Rough figures, taken from calculations and perturbed at random

crystal	symmetry	system	theory	remark	result
β-Si3N4	-	single Al atom replacing Si as a nearest neighbour of a vacancy on the N sublattice	approximate HSE06	-	ε(-1/-2) − E_V 3.84 eV
α-Al2O3	-	C on O's site next to a vacancy of O	approximate HSE06	C_O–v_O(+5) can rearrange into a lower defect; C_O–v_O(+5) may not be converged; C_O–v_O(+4) may not be converged	ε(+5/+4) above the valence band maximum 0.66 eV
silicon	-	Ag atom occupying a Si site	approximate HSE06	-	-1/-2 ionization level above the VBM 0.77 eV
wurtzite AlN	-	Ti_Al substitutional defect paired with Hf at a site normally held by Al at nearest-neighbour distance	approximate HSE06	-	position of the +1/0 level above the VBM 4.22 eV
monoclinic ZrO2	P21/c	Si replacing a Zr atom	approximate HSE06	-	location of ε(0/-1) above the valence band edge 4.71 eV
4H-SiC	P63mc	O_C-Ti_Si pair	approximate HSE06	-	transition level above valence band (+1/0) 2.22 eV
C	Fd-3m	C at an interstitial site directly beside Ge on the C sublattice	approximate HSE06	-	transition level above valence band (0/-1) 3.38 eV
wurtzite GaN	-	In on Ga's site next to Li on Ga's site	approximate HSE06	-	transition level above valence band (0/-1) 0.68 eV
rutile GeO2	P42/mnm	first-neighbour pair formed by the H interstitial and the Ge vacancy	approximate HSE06	the host may rearrange around v_Ge–H_i(+1); the host may rearrange around v_Ge–H_i(0); v_Ge–H_i can rearrange into a lower defect	transition level above valence band (+1/0) 1.07 eV
alpha-quartz SiO2	P3221	Si vacancy	approximate HSE06	the host may rearrange around v_Si(-2); v_Si(-3) may not be converged	transition level above valence band (-2/-3) 5.57 eV
monoclinic HfO2	-	vacancy on the O sublattice paired with Zr occupying one Hf site at nearest-neighbour distance	approximate HSE06	-	0/-1 level, VBM-referenced 5.39 eV
zinc-blende ZnTe	-	nearest-neighbor pair of P replacing a Te atom and P on the Te site	approximate HSE06	-	+1/0 level, VBM-referenced 0.07 eV